ML-r2SCAN+U gives PtCuO2 (I4_122, #98) a mean electron mass of 2.8 m_e.
ML-r2SCAN+rVV10 predicts that La4N2Te3 (C2/c, #15) has a mean electron mass of 1.0 m_e.
ML-r²SCAN gives ReRb3O4 (P2/c, #13) a mean electron mass of 7 m_e.
ML-r²SCAN gives Mg3As2O8 (R-3m, #166) a mean electron mass of 0.4 m_e.
ML-r²SCAN predicts that TlLi2C18O3F15 (P-1, #2) has a mean electron mass of 4 m_e.
ML-r2SCAN+U gives PuUMn2Zn4O12 (P-1) a mean electron mass of 6 m_e.
ML-r²SCAN gives OsK2Rb3O6 (C2/m, #12) a mean electron mass of 4 m_e.
ML-r2SCAN+rVV10 predicts that Al2MgTe4 (P2_12_12, #18) has a mean electron mass of 0.4 m_e.
ML-r2SCAN+rVV10 predicts that In2Sr6As3P3 (P4_2/mnm, #136) has a mean electron mass of 0.25 m_e.
ML-r2SCAN+U gives Cs2Co2PaO6 (P42/m) a mean electron mass of 16 m_e.
ML-r2SCAN+rVV10 predicts that Ga10H8N4I4 (P1) has a mean electron mass of 0.8 m_e.
ML-r2SCAN+rVV10 predicts that Sn4GaInK2 (P2_1, #4) has a mean electron mass of 0.24 m_e.
ML-r2SCAN+rVV10 predicts that C16H18N2F (P-1, #2) has a mean electron mass of 6 m_e.
ML-r²SCAN gives AlCo4CuSe8 (F-43m, #216) a mean electron mass of 0.8 m_e.
ML-r²SCAN predicts that Ba2HIO6 (Cm, #8) has a mean electron mass of 0.6 m_e.
ML-r²SCAN gives SrGaAlS4 (P4/nbm) a mean electron mass of 0.4 m_e.